Na<sub>2</sub>MoBrCl<sub>5</sub> [I4mm, No. 107]
functional: ML-r2SCAN+rVV10
m<sub>h</sub>* along c: 3.4 m_e

K<sub>2</sub>Ce<sub>3</sub>Y<sub>3</sub>Cu<sub>4</sub>Te<sub>6</sub>O<sub>6</sub> [P4mm, No. 99]
functional: ML-r2SCAN meta-GGA
m<sub>h</sub>* along c: 38 m_e

CaLaAgS<sub>3</sub> [C2/m, No. 12]
functional: ML-r2SCAN+rVV10
m<sub>h</sub>* along c: 0.69 m_e

K<sub>3</sub>Tl<sub>3</sub>SnBr<sub>8</sub> [R-3m, No. 166]
functional: ML-r2SCAN+rVV10
m<sub>h</sub>* along c: 5.3 m_e

LiSb3O4Br2 [Amm2]
functional: ML-r2SCAN meta-GGA
m<sub>h</sub>* along c: 2.22 m_e

LuAgF<sub>4</sub> [Cmmm, No. 65]
functional: ML-r2SCAN meta-GGA
m<sub>h</sub>* along c: 3.8 m_e

Li<sub>3</sub>Ag<sub>3</sub>CaF<sub>8</sub> [R-3m, No. 166]
functional: ML-r2SCAN meta-GGA
m<sub>h</sub>* along c: 8.1 m_e

As<sub>2</sub>O<sub>2</sub>Se [R-3m, No. 166]
functional: ML-r2SCAN+rVV10
m<sub>h</sub>* along c: 1.44 m_e

Pr<sub>2</sub>H<sub>2</sub>SeS [P-3m1, No. 164]
functional: ML-r2SCAN meta-GGA
m<sub>h</sub>* along c: 1.01 m_e

CuScSnS<sub>3</sub> [Cmcm, No. 63]
functional: ML-r2SCAN meta-GGA
m<sub>h</sub>* along c: 1.04 m_e

RbZrHgIBr<sub>5</sub> [P1, No. 1]
functional: ML-r2SCAN+rVV10
m<sub>h</sub>* along c: 4.3 m_e

Na8SnTe6 [Pmn21]
functional: ML-r2SCAN+rVV10
m<sub>h</sub>* along c: 1.27 m_e

NaZr<sub>2</sub>N<sub>3</sub> [Immm, No. 71]
functional: ML-r2SCAN meta-GGA
m<sub>h</sub>* along c: 1.90 m_e

Rb<sub>3</sub>(B<sub>12</sub>H<sub>12</sub>)I [R-3m, No. 166]
functional: ML-r2SCAN meta-GGA
m<sub>h</sub>* along c: 3.3 m_e

WCrO<sub>6</sub> [R3m, No. 160]
functional: ML-r2SCAN meta-GGA
m<sub>h</sub>* along c: 3.6 m_e

FeAs<sub>2</sub>S<sub>4</sub> [I-42m, No. 121]
functional: ML-r2SCAN meta-GGA
m<sub>h</sub>* along c: 5.3 m_e